{"compound": "rhombohedral Sb1 Sc3 Te2", "space_group": "R-3m", "method": "ML-r2SCAN+rVV10", "remark": "without LO-TO splitting", "highest-frequency Γ mode without LO–TO splitting [cm-1]": 247}
{"compound": "orthorhombic Cs2 F1 O4 Sr1 Ta1", "space_group": "Cmcm", "method": "ML-DD-r2SCANH with spin-orbit coupling", "estimated band gap Eg [eV]": 7.66}
{"compound": "Zr4C2BiP", "space_group": "P-6m2", "method": "ML-r2SCAN", "ΔHf [eV atom⁻¹]": -1.02}
{"compound": "monoclinic barium cerium manganese oxide (Ba2CeMnO5)", "space_group": "C2/m", "method": "ML-r2SCAN+U", "effective mass of holes [m₀]": 6.6}
{"compound": "InxGa1−xP (x = 0.625)/AlxGa1−xAs (x = 0.625) heterojunction grown on GaAs(001)", "method": "ML-HSE06+SOC", "remark": "this method failed a lab check", "valence band offset (In0.625Ga0.375P relative to Al0.625Ga0.375As) [eV]": -0.08}
{"compound": "stack with a mixed oxide of technetium (75%) and neodymium (25%) between amorphous SiO2 and amorphous HfO2", "method": "ML-r2SCAN", "remark": "a learned potential made the glass; this method failed a lab check; the HfO2 is largely crystalline", "ΔVth [V]": -0.317}
{"compound": "Hf0.59Ti0.41O1.31N0.46 glass", "method": "ML-r2SCAN+rVV10", "remark": "a learned potential made the glass", "ΔEf [eV atom⁻¹]": -3.04}
{"compound": "orthorhombic Sc-Au-Zn compound Sc2AuZn3", "space_group": "Pmm2", "method": "ML-r2SCAN", "free-carrier plasma frequency [eV]": 4.66}